Estimated by a model fitted to DFT

Within ML-HSE06, Te at a Si site next to Zr at a C site in 3C-SiC is found to have a binding energy associated with Te_Si(+2) + Zr_C(+1) → Te_Si–Zr_C(+3) of -0.29 eV.

A complex of a Mo_Al substitution and substitutional Sc on the Al sublattice in 2H-AlN was studied in surrogate HSE06, where its neutral binding energy equals 0.18 eV.

Within ML-predicted HSE06, a single Ca atom replacing Ga and the Ti_Ga substitutional defect side by side in zinc-blende GaAs is found to have a binding energy (positive if they attract) (Ca_Ga(-1) + Ti_Ga(0) → Ca_Ga–Ti_Ga(-1)) of 0.06 eV.

A complex of the Al_Si substitutional defect and a single Li interstitial at nearest-neighbour separation in alpha-quartz SiO2 [P3221] was studied in ML-predicted HSE06, where its reaction energy gain for Al_Si(0) + Li_i(+1) → Al_Si–Li_i(+1) equals 0.27 eV.

The Ta_Ga-Ga_i complex in wurtzite GaN was studied in ML-estimated HSE06, where its pair binding energy for a Fermi level at mid-gap equals -0.8 eV.

Ca on Zr's site next to S on O's site in m-ZrO2 was studied in surrogate HSE06, where its binding energy at E_F = the host's own trapped hole's level equals 1.68 eV.

A vacancy of Hf next to interstitial Li in polar orthorhombic HfO2 was studied in estimated HSE06, where its binding energy for v_Hf(-2) + Li_i(+1) → v_Hf–Li_i(-1) equals 2.46 eV.

A Ge atom occupying an Y site paired with Sb in place of one Y atom in bixbyite Y2O3 was studied in ML-HSE06, where its binding energy (positive if they attract) (Ge_Y(-2) + Sb_Y(-2) → Ge_Y–Sb_Y(-4)) equals -0.18 eV.

Within estimated HSE06, Hf on Ti's site next to Lu on Ti's site in anatase TiO2 [I41/amd] is found to have a stabilization energy of the pair in Hf_Ti(0) + Lu_Ti(+1) → Hf_Ti–Lu_Ti(+1) of 0.03 eV.

An extra, interstitial N atom beside substitutional Ge on the Zn sublattice in zinc-blende ZnSe was studied in ML-predicted HSE06, where its pair binding energy (Ge_Zn(0) + N_i(-1) → Ge_Zn–N_i(-1)) equals 0.53 eV.

Zn on a lattice site complexed with the vanadium interstitial in Si-I was studied in ML-estimated HSE06, where its E_bind (neutral pair from neutral constituents, > 0 is attractive) equals 2.62 eV.

In on Ge's site next to interstitial Be in hexagonal GeO2 was studied in surrogate HSE06, where its binding energy when E_F lies at the conduction band's bottom equals 0.82 eV.